Estimates for ideal, clean interfaces

chalcopyrite MgGeP$_2$(001)/cubic GeTe(100)
functional: ML-r²SCAN+rVV10
interface separation energy: 0.82 J m⁻²

tetragonal FePd(001)/L21 Co$_2$FeAl(111)
functional: ML-r²SCAN+rVV10
interface separation energy: 5.37 J m⁻²

Fd3̄m LaRh₂(111)/I4̄2m Cu₂ZnGeS₄(103) stack
functional: ML-r²SCAN+rVV10
remark: this method failed a lab check: work of separation
interface separation energy: 2.29 J m⁻²

hexagonal Ti(10$\bar{1}$1)/tetragonal Ir$_3$Si(110)
functional: ML-r²SCAN+rVV10
interface separation energy: 7.13 J m⁻²

orthorhombic Ca$_2$Si(001)/orthorhombic MoO$_3$(100)
functional: ML-r²SCAN+rVV10
interface separation energy: 2.37 J m⁻²

hexagonal TaS$_2$(0001)/cubic LaPd$_3$(111)
functional: ML-r²SCAN+rVV10
interface separation energy: 1.89 J m⁻²

P63/mmc Cr2AlC(10-10) on F-43m GaN(110)
functional: ML-r²SCAN+rVV10
remark: this method failed a lab check: work of separation
interface separation energy: 1.53 J m⁻²

hexagonal Nb$_3$Se$_4$(10$\bar{1}$0)/tetragonal InGaP$_2$(100) [zincblende (110)]
functional: ML-r²SCAN+rVV10
remark: this method failed a lab check: work of separation
interface separation energy: 1.07 J m⁻²